| formula | space group | case | method | remark | result |
|---|---|---|---|---|---|
| tetragonal BaZn$_{2}$La | P4/mmm | - | ML-r²SCAN | - | plasma frequency 4.00 eV |
| orthorhombic VAl$_{2}$NaN$_{4}$(110) surface | Pmn2$_{1}$ | - | ML-r²SCAN | - | ionization potential 4.39 eV |
| trigonal ScBa$_{3}$GeTeS$_{3}$(10$\bar{1}$0) surface | P$\bar{3}$ | - | ML-r²SCAN+rVV10 | - | ionization potential 2.99 eV |
| amorphous As53Ca47 oxide | - | - | ML-r²SCAN with HSE06's shift | a learned potential made the glass; this method failed a lab check | estimated Tauc gap 4.73 eV |
| V2TeO6 | P42/mnm | - | ML-r²SCAN+U | without LO-TO splitting | highest zone-center phonon 765 cm-1 |
| TlIn2GaTe4 | I222 | - | ML-HSE06 | - | electronic permittivity 12.3 |
| tetragonal BiLiS$_{2}$ | I$\bar{4}$2d | - | ML-r²SCAN | - | shear modulus 9.7 GPa |
| crystalline CuCr–a-HfO$_{2}$ interface | - | - | ML-r²SCAN | a learned potential made the glass | unrelaxed work of separation 2.26 J/m² |
| cubic TiN (100) covered by orthorhombic NbB (010) | - | - | ML-r²SCAN+rVV10 | this method failed a lab check | work of separation 3.15 J/m² |
| Nb$_{5}$Si$_{3}$/4H-SiC (0001) interface | - | - | ML-r²SCAN | - | interface energy 2.48 J/m² |
| LaSb3O9 | Cmcm | F on O's site, in the growth that favours it most | ML-r²SCAN with HSE06 band edges | further charges may be stable | formation energy with Fermi level in mid gap -0.34 eV |
| Zn(0001) on ReB2(10−10) (rhenium diboride structure) | - | - | ML-r²SCAN+rVV10 | this method failed a lab check | work of separation 2.76 J/m² |